| Compound | Theory | Electron barrier [eV] |
|---|---|---|
| Pt(111)/LaInO3(010) interface | ML-r²SCAN+rVV10 with HSE06 band edges | 2.47 |
| Cu3Au(111)/LaScO3(100) interface | ML-r²SCAN+rVV10 with HSE06 band edges | 2.62 |
| Os(0001)/Sr-terminated SrSnO3(010) interface | ML-r²SCAN+rVV10 with HSE06 band edges | 0.52 |
| Zn(0001)/CdF2(111) interface | ML-r²SCAN+rVV10 with HSE06 band edges | 0.28 |